| Compound | Method | Remark | Result |
|---|---|---|---|
| a-Al₂O₃ with a Pb₃Tc metal gate, interfacial oxygen 7 nm⁻² | ML-DFT (r2SCAN) | a learned potential made the glass; this method failed a lab check | effective work function (EWF) 4.78 eV |
| cubic carbon (111) covered by palladium tetrafluoride (100) | ML-r2SCAN+rVV10 with HSE06 band edges | - | valence band offset (PdF₄ relative to C) 0.18 eV |